Estimates for ideal, clean interfaces

Q: What does ML-predicted r2SCAN+rVV10 give for P63/mmc NiSb(10-10) on Pbcm TlF(001) (remark: this method failed a lab check: work of separation)?
A: The work of separation is 0.32 J/m².

Task: estimate the ML-predicted r2SCAN+rVV10 result for TiSi2(010) (C49 structure) covered by TiN(001) (remark: this method has passed no lab check, and failed one on pairs that react).
Answer: work of separation 2 J/m²

Q: What does ML-predicted r2SCAN+rVV10 give for trigonal PtS2(0001)/cubic GaN(110)?
A: The work of separation is 0.54 J/m².

Task: estimate the ML-predicted r2SCAN+rVV10 result for cubic ScS(100)/rhombohedral Ga2O3(01-12) (remark: this method failed a lab check: work of separation).
Answer: work of separation 1.85 J/m²

Task: estimate the ML-predicted r2SCAN+rVV10 result for P42/mnm GeO2(100) on Cmcm InBr(010).
Answer: work of separation 0.35 J/m²

Q: What does ML-predicted r2SCAN+rVV10 give for MoSi2-type TaNi2(001)/hexagonal NbN(10-10)?
A: The work of separation is 3.05 J/m².

Q: What does ML-predicted r2SCAN+rVV10 give for marcasite-type NiSb2(010)/cubic GaN(110) (remark: this method failed a lab check: work of separation)?
A: The work of separation is 0.89 J/m².

Task: estimate the ML-predicted r2SCAN+rVV10 result for C15 MgCu2(100)/cubic LaNi2(110).
Answer: work of separation 2.54 J/m²

Task: estimate the ML-predicted r2SCAN+rVV10 result for hexagonal WN(10-12)/cubic Ir(111).
Answer: work of separation 5.43 J/m²

Task: estimate the ML-predicted r2SCAN+rVV10 result for tetragonal CoGa3(001)/tetragonal Sr2TiO4(001) (remark: this method failed a lab check: work of separation).
Answer: work of separation 0.97 J/m²

Q: What does ML-predicted r2SCAN+rVV10 give for C2/c Li3TaO4(001) on R-3m CuRhO2(01-12)?
A: The work of separation is 1.91 J/m².

Q: What does ML-predicted r2SCAN+rVV10 give for C15 HfMo2(111)/B2 PrMg(100)?
A: The work of separation is 3.31 J/m².